Estimated by a model fitted to DFT

According to ML-r2SCAN+rVV10, MgB$_{2}$(10-10) deposited on hexagonal GaN(10-10) (remark: this method failed a lab check: work of separation) has a work of separation of 3.22 J/m².
At the ML-r2SCAN+rVV10 level, Pm-3m ThRh3(110) on Cmcm YGe3(010) shows a work of separation of 4.45 J/m².
According to ML-r2SCAN+rVV10, Cu(100) deposited on SiO$_{2}$(100) (P4$_{1}$2$_{1}$2) (remark: this method failed a lab check: work of separation) has a work of separation of 1.98 J/m².
At the ML-r2SCAN+rVV10 level, PtCoO$_{2}$(0001) deposited on Ni$_{3}$S$_{2}$(10-11) shows a work of separation of 3.69 J/m².
According to ML-r2SCAN+rVV10, ZrMo$_{2}$(111) deposited on Fe(110) has a work of separation of 5.18 J/m².
According to ML-r2SCAN+rVV10, Pnnm RuP2(001) on Pbcn CaNb2O6(100) has a work of separation of 1.09 J/m².
At the ML-r2SCAN+rVV10 level, Mo$_{2}$C(010) deposited on HfS$_{3}$(001) (remark: this method failed a lab check: work of separation) shows a work of separation of 2.02 J/m².
At the ML-r2SCAN+rVV10 level, Co$_{2}$MnGa(110) deposited on Rb$_{2}$PbCl$_{6}$(110) (remark: this method failed a lab check: work of separation) shows a work of separation of 1.6 J/m².
At the ML-r2SCAN+rVV10 level, KAlF$_{4}$(001) deposited on Rb$_{2}$CaH$_{4}$(001) shows a work of separation of 0.25 J/m².
According to ML-r2SCAN+rVV10, Cd(0001) on Ni2Si(100) (Co2Si structure) (remark: this method has passed no lab check, and failed one on pairs that react) has a work of separation of 1.97 J/m².
At the ML-r2SCAN+rVV10 level, Ta$_{2}$O$_{5}$(111) with a V(110) overlayer (remark: this method failed a lab check: a work of adhesion's change between two substrates) shows a work of separation of 2.74 J/m².
According to ML-r2SCAN+rVV10, Ti$_{5}$Se$_{4}$(100) deposited on CoAl(111) has a work of separation of 2.64 J/m².
According to ML-r2SCAN+rVV10, LaYO$_{3}$(100) deposited on Pr$_{2}$O$_{2}$S(0001) has a work of separation of 1.38 J/m².
At the ML-r2SCAN+rVV10 level, V(100) deposited on Sr$_{4}$P$_{2}$O(001) (remark: this method failed a lab check: work of separation) shows a work of separation of 1.37 J/m².
At the ML-r2SCAN+rVV10 level, Fd-3m LuIr2(110) on Pm-3m LuMg(110) shows a work of separation of 4.06 J/m².
According to ML-r2SCAN+rVV10, LiGaO$_{2}$(100) with a Ce(001) overlayer (remark: this method failed a lab check: a work of adhesion's change between two substrates) has a work of separation of 2.4 J/m².
According to ML-r2SCAN+rVV10, YH$_{2}$(111) deposited on WC(11-20) has a work of separation of 2.56 J/m².
At the ML-r2SCAN+rVV10 level, Pd(111) deposited on La$_{4}$Ti$_{3}$O$_{12}$(0001) (remark: this method failed a lab check: work of separation) shows a work of separation of 1.32 J/m².
At the ML-r2SCAN+rVV10 level, CaAg(010) deposited on TiSi$_{2}$(021) (Cmcm) shows a work of separation of 1.81 J/m².
According to ML-r2SCAN+rVV10, Li$_{3}$N(10-10) deposited on Rb$_{2}$S(110) has a work of separation of 0.37 J/m².
At the ML-r2SCAN+rVV10 level, CaMoO$_{4}$(001) with a Na(110) overlayer (remark: this method failed a lab check: a work of adhesion's change between two substrates) shows a work of separation of 0.6 J/m².
According to ML-r2SCAN+rVV10, YSi(111) deposited on RbCl(100) (remark: this method failed a lab check: work of separation) has a work of separation of 0.4 J/m².
At the ML-r2SCAN+rVV10 level, Ho(10-10) deposited on CuAl$_{2}$(101) shows a work of separation of 2.94 J/m².
At the ML-r2SCAN+rVV10 level, MnGa(001) deposited on LaCuOSe(101) (remark: this method failed a lab check: work of separation) shows a work of separation of 1.75 J/m².
According to ML-r2SCAN+rVV10, Ru(0001) deposited on Sb$_{2}$Te(0001) has a work of separation of 2.24 J/m².
According to ML-r2SCAN+rVV10, Ta$_{2}$C(0001) deposited on LaNi$_{2}$(100) has a work of separation of 3.85 J/m².
At the ML-r2SCAN+rVV10 level, Al$_{2}$SiO$_{5}$(101) with an Ir(111) overlayer (remark: this method failed a lab check: a work of adhesion's change between two substrates) shows a work of separation of 0.93 J/m².
According to ML-r2SCAN+rVV10, R-3m MgAl2Se4(0001) on Fm-3m Rb2PtCl6(111) has a work of separation of 0.23 J/m².
At the ML-r2SCAN+rVV10 level, I4/mcm Cr5B3(001) on I4/mmm Sr2TiO4(001) (remark: this method failed a lab check: work of separation) shows a work of separation of 1.7 J/m².
At the ML-r2SCAN+rVV10 level, Mn$_{2}$Au(001) deposited on RbF(100) (remark: this method failed a lab check: work of separation) shows a work of separation of 0.44 J/m².
At the ML-r2SCAN+rVV10 level, Fm-3m Pt(111) on Pm-3m CsPbBr3(110) (remark: this method failed a lab check: work of separation) shows a work of separation of 0.86 J/m².
At the ML-r2SCAN+rVV10 level, TaB$_{2}$(0001) deposited on MgB$_{9}$N(10-11) (remark: this method failed a lab check: work of separation) shows a work of separation of 4.36 J/m².